Estimates, from a fitted model

Columns: ML-estimated formation enthalpy [eV/atom]; ML-estimated temperature of fusion [K]; ML-estimated bulk modulus [GPa]
Sr2WN3 (P-1), -1.03 1829 83
Zn2PbH2O5, -1.30 1052 83
PbSi2, 0.21 841 65
KCuP, -0.41 987 36.3
As4Se9, -0.09 574 15.2
NCl2, 0.18 235 7.4
K3P5O14, -2.50 898 30.3
AgSr2, -0.18 853 21.1
KBrO2F2, -1.14 485 16.5
Cs2Fe2N2O7, -1.17 865 33.2
MnCu2, -0.02 1281 99
Tl2MgO4, -1.40 1454 141
Ba1.764H2.529F0.06I0.94, -1.13 1090 25.9
Ca5Pb3, -0.61 1357 36.8
Mn5La, -0.08 1327 70
TmAsSe4, -0.87 1062 38.4
Gd2Ge2Br3Cl, -1.64 999 31.2
Cs4K4Gd2MnCl18, -2.20 821 15.7
CaAlTiO4F, -3.49 1744 119
Au0.2Pd0.8Te2, -0.26 981 63
CaB2, -0.39 2167 120
Zr3Pt, -0.68 1848 133
Ge0.345Sn0.593Zn0.062Te (Fm-3m), -0.26 834 35.9
Dy0.2Ti0.8P0.98, -1.33 2045 126
SrSO3, -2.45 1249 57
MgHo2 (Fd-3m), -0.09 1197 44.1
Ta3Br8, -1.03 904 21.5
CaNiF4, -3.20 1473 87
VNO, -1.54 1419 119
Rb2NaCeCl6, -2.44 982 20.4
Ru3P, -0.32 1760 268
W0.03Pt0.97 (Fm-3m), 0.02 1924 290